Q: What does ML-r2SCAN meta-GGA give for Ta6Sr4O19 (I23)?
A: The hole Frohlich coupling is 6.0.

Task: estimate the ML-r2SCAN meta-GGA result for In2Y2Ba (P4/mbm).
Answer: resistivity times mean free path along best axis 15.4 ×10⁻¹⁶ Ω m²

Task: estimate the ML-r2SCAN meta-GGA result for Y7Cl10 (C2/m).
Answer: elastic constant (C44) 17.9 GPa

Task: estimate the ML-r2SCAN meta-GGA result for Nb5ZnSc6 (Immm).
Answer: interband ε2 (3 eV) 14.6